## orthorhombic perovskite-type CaZrO3 (001)/TiN (001) interface
ML-r²SCAN+rVV10 results
remark: this method failed a lab check
W_sep: 1.39 J m⁻²

## molybdenum disilicide-type WSi2 (101)/Pb (001) interface
ML-r²SCAN+rVV10 results
remark: this method failed a lab check
W_sep: 1.38 J m⁻²

## NiAl(110) on AlN(11−20) (wurtzite structure)
ML-r²SCAN+rVV10 results
remark: this method failed a lab check
W_sep: 1.92 J m⁻²

## Al2O3 (0001) (corundum type)/Ca (111) interface
ML-r²SCAN+rVV10 results
remark: this method failed a lab check
W_sep: 1.61 J m⁻²

## V-terminated 211 MAX-type V2AlC (0001)/Mo (110) interface
ML-r²SCAN+rVV10 results
remark: this method failed a lab check
W_sep: 5.66 J m⁻²

## tugarinovite-type MoO2 (010)/Ga (010) interface
ML-r²SCAN+rVV10 results
remark: this method failed a lab check
W_sep: 1.23 J m⁻²

## Mo(110) on WSi2(101) (molybdenum disilicide structure)
ML-r²SCAN+rVV10 results
remark: this method failed a lab check
W_sep: 4.53 J m⁻²

## rock salt-type HfC (110)/Ti (0001) interface
ML-r²SCAN+rVV10 results
remark: this method failed a lab check
W_sep: 5.57 J m⁻²

## Zr-terminated orthorhombic perovskite-type CaZrO3 (010)/Cd (0001) interface
ML-r²SCAN+rVV10 results
remark: this method failed a lab check
W_sep: 0.68 J m⁻²

## CrB-type TaB (111)/V (110) interface
ML-r²SCAN+rVV10 results
remark: this method failed a lab check
W_sep: 5.26 J m⁻²

## rock salt-type HfN (001)/Hf (0001) interface
ML-r²SCAN+rVV10 results
remark: this method failed a lab check
W_sep: 3.19 J m⁻²

## Cu(111) on Mo2N(100) (anti-anatase structure)
ML-r²SCAN+rVV10 results
remark: this method failed a lab check
W_sep: 3.05 J m⁻²

## Hf-terminated orthorhombic perovskite-type SrHfO3 (101)/Bi (0001) interface
ML-r²SCAN+rVV10 results
remark: this method failed a lab check
W_sep: 0.45 J m⁻²

## bixbyite-type Sc2O3 (110)/CuPd (110) interface
ML-r²SCAN+rVV10 results
remark: this method failed a lab check
W_sep: 1.28 J m⁻²

## andalusite-type Al2SiO5 (101)/Ag (001) interface
ML-r²SCAN+rVV10 results
remark: this method failed a lab check
W_sep: 0.60 J m⁻²

## Pb(111) on YPO4(100) (zircon structure)
ML-r²SCAN+rVV10 results
remark: this method failed a lab check
W_sep: 0.43 J m⁻²

## rock salt-type ZrN (110)/Pb (111) interface
ML-r²SCAN+rVV10 results
remark: this method failed a lab check
W_sep: 1.81 J m⁻²

## O-terminated delafossite-type PtCoO2 (01−11)/NiAl (110) interface
ML-r²SCAN+rVV10 results
remark: this method failed a lab check
W_sep: 2.58 J m⁻²

## HfO2 (110) (polar orthorhombic hafnia type)/Co (0001) interface
ML-r²SCAN+rVV10 results
remark: this method failed a lab check
W_sep: 1.76 J m⁻²

## rock salt-type SrO (001)/Cu (001) interface
ML-r²SCAN+rVV10 results
remark: this method failed a lab check
W_sep: 0.91 J m⁻²

## Si3N4 (10−10) (α-silicon nitride type)/Be (0001) interface
ML-r²SCAN+rVV10 results
remark: this method failed a lab check
W_sep: 2.18 J m⁻²

## orthorhombic perovskite-type LaGaO3 (120)/Ru (0001) interface
ML-r²SCAN+rVV10 results
remark: this method failed a lab check
W_sep: 1.67 J m⁻²

## calcite-type MgCO3 (10−14)/Ca (111) interface
ML-r²SCAN+rVV10 results
remark: this method failed a lab check
W_sep: 0.79 J m⁻²

## scheelite-type BaWO4 (001)/TiAl (101) interface
ML-r²SCAN+rVV10 results
remark: this method failed a lab check
W_sep: 1.13 J m⁻²